a-Sn0.11Ge0.5Te0.22S0.17 was studied in ML-r2SCAN+rVV10 (remark: a learned potential made the glass), where its density equals 5.13 g/cm³.

Within ML-r2SCAN+rVV10, a-As0.27Sb0.25Te0.48 (remark: a learned potential made the glass) is found to have a density of 5.66 g/cm³.

Within ML-r2SCAN+rVV10, a-Si0.58Ta0.35Sr0.07O2.1 (remark: a learned potential made the glass) is found to have a density of 4.36 g/cm³.

amorphous silicon boron lanthanum oxynitride (La/(Si+B+La) = 0.21, B/(Si+B+La) = 0.2, N/(N+O) = 0.12) was studied in ML-r2SCAN+rVV10 (remark: a learned potential made the glass), where its density equals 3.37 g/cm³.

amorphous titanium aluminum oxynitride (Al/(Ti+Al) = 0.43, N/(N+O) = 0.18) was studied in ML-r2SCAN+rVV10 (remark: a learned potential made the glass), where its density equals 3.72 g/cm³.

amorphous Te73Si20N7 oxide was studied in ML-r2SCAN+rVV10 (remark: a learned potential made the glass), where its density equals 4.96 g/cm³.

Within ML-r2SCAN+rVV10, amorphous Si83Sr7N6B4 oxide (remark: a learned potential made the glass) is found to have a density of 2.47 g/cm³.

Within ML-r2SCAN+rVV10, a-Ag0.05Ge0.19Te0.46Se0.3 (remark: a learned potential made the glass) is found to have a density of 5.27 g/cm³.

Within ML-r2SCAN+rVV10, a-Si0.38Ta0.38Al0.24O2.07 (remark: a learned potential made the glass) is found to have a density of 4.57 g/cm³.

amorphous Si53Pb47 oxide was studied in ML-r2SCAN+rVV10 (remark: a learned potential made the glass), where its density equals 5.52 g/cm³.

Within ML-DFT (r2SCAN), amorphous Fe84Si9N7 (remark: a learned potential made the glass) is found to have a density of 7.22 g/cm³.

Within ML-r2SCAN+rVV10, a-Sc0.48Ti0.37Hf0.15O1.76 (remark: a learned potential made the glass) is found to have a density of 4.86 g/cm³.